Machine-learning estimates, not calculations

| crystal | theory | remark | ideal work of separation [J m-2] |
|---|---|---|---|
| rhombohedral Bi$_3$Se$_4$ (0001)/tetragonal Gd$_2$BiO$_2$ (103) | ML-r²SCAN+rVV10 | - | 0.9 |
| cubic RbCl (100)/cubic CdF$_2$ (111) | ML-r²SCAN+rVV10 | - | 0.3 |
| hexagonal Ru (0001)/trigonal Sm$_2$O$_2$S (01$\bar{1}$1) | ML-r²SCAN+rVV10 | this method failed a lab check: work of separation | 1.6 |
| orthorhombic SrZnO$_2$ (001)/tetragonal ZrSiO$_4$ (100) | ML-r²SCAN+rVV10 | - | 2.3 |
| tetragonal ZrH$_2$ (112)/cubic K$_2$Te (111) | ML-r²SCAN+rVV10 | this method failed a lab check: work of separation | 0.8 |
| P21/c MoO2(010) on Pm-3m TbMg(110) | ML-r²SCAN+rVV10 | - | 3.4 |
| cubic LuN (100)/monoclinic Zn$_3$Mo$_2$O$_9$ (001) | ML-r²SCAN+rVV10 | - | 1.5 |
| rhombohedral B (01$\bar{1}$2)/rhombohedral NiTiO$_3$ (10$\bar{1}$1) | ML-r²SCAN+rVV10 | - | 2.4 |
| orthorhombic PbZrO$_3$ (100)/tetragonal LaOCl (001) | ML-r²SCAN+rVV10 | - | 0.6 |
| hexagonal WN (10$\bar{1}$0)/cubic SrTiO$_3$ (100) | ML-r²SCAN+rVV10 | this method failed a lab check: work of separation | 1.3 |
| cubic V$_3$Sb (100)/hexagonal Hf (10$\bar{1}$0) | ML-r²SCAN+rVV10 | - | 4.2 |
| hexagonal Er (0001)/cubic Rb$_2$TeCl$_6$ (111) | ML-r²SCAN+rVV10 | this method failed a lab check: work of separation | 2.3 |
| hexagonal Cd (0001)/orthorhombic NiSb$_2$ (101) | ML-r²SCAN+rVV10 | - | 1 |
| cubic Co (100)/HfO$_2$ (110) (Pca2$_1$) | ML-r²SCAN+rVV10 | this method failed a lab check: work of separation | 1.9 |
| cubic Cu (110)/cubic YH$_2$ (111) | ML-r²SCAN+rVV10 | - | 1.9 |
| I4mm Pb2ZrTiO6(110) [perovskite (100)] on F-43m BeTe(110) | ML-r²SCAN+rVV10 | - | 0.6 |
| tetragonal Nb$_{21}$S$_8$ (100)/cubic LaSn$_3$ (100) | ML-r²SCAN+rVV10 | - | 2.3 |
| cubic V$_3$Si (100)/cubic HfMo$_2$ (100) | ML-r²SCAN+rVV10 | - | 5 |
| F-43m NbRuSb(110) on Pnma CaTiO3(100) | ML-r²SCAN+rVV10 | - | 1.6 |
| orthorhombic FeAl$_6$ (111)/tetragonal Ta$_2$Ni (101) | ML-r²SCAN+rVV10 | - | 4.3 |
| R3m CsGeI3(11-20) on P4/nmm AcOBr(001) | ML-r²SCAN+rVV10 | - | 0.2 |
| cubic Co (100)/orthorhombic AgCu$_2$PS$_4$ (110) | ML-r²SCAN+rVV10 | this method failed a lab check: work of separation | 2.3 |
| rhombohedral Ni$_3$S$_2$ (10$\bar{1}$1)/tetragonal CdSnP$_2$ (110) | ML-r²SCAN+rVV10 | this method failed a lab check: work of separation | 1.1 |
| Fm-3m NiO(100) on I4/mmm XeF2(101) | ML-r²SCAN+rVV10 | - | 1.1 |
| cubic LiZn (100)/hexagonal SrAgP (10$\bar{1}$0) | ML-r²SCAN+rVV10 | this method failed a lab check: work of separation | 1.2 |
| orthorhombic YGe$_3$ (010)/tetragonal TiAl (001) | ML-r²SCAN+rVV10 | - | 5.3 |
| Pm-3m MgAg(110) on P42/mnm MgTa2O6(101) | ML-r²SCAN+rVV10 | this method failed a lab check: work of separation | 0.9 |
| orthorhombic LaInO$_3$ (100)/orthorhombic Sr$_2$Nb$_2$O$_7$ (010) | ML-r²SCAN+rVV10 | - | 1.1 |
| rhombohedral InF$_3$ (01$\bar{1}$2)/tetragonal ZrSiO$_4$ (100) | ML-r²SCAN+rVV10 | - | 1.6 |
| Cmcm KCuO2(110) on R-3m RbHoO2(0001) | ML-r²SCAN+rVV10 | - | 0.6 |
| Cmcm TiSi2(010) on Fm-3m CsF(110) | ML-r²SCAN+rVV10 | this method failed a lab check: work of separation | 0.7 |
| monoclinic HfZrO$_4$ (10$\bar{2}$) [ferroelectric hafnia (210)]/orthorhombic NaMgF$_3$ (010) | ML-r²SCAN+rVV10 | - | 1.4 |